Machine-learning estimates, not calculations

{"formula": "Mg2Sn(111) with a NbC(100) overlayer", "xc": "ML-r2SCAN+rVV10", "remark": "this method failed a lab check: work of separation", "ideal work of separation [J m⁻²]": 0.99}
{"formula": "Pm-3m RbGeI3(100) on I-4 ZnIn2Se4(100)", "xc": "ML-r2SCAN+rVV10", "ideal work of separation [J m⁻²]": 0.56}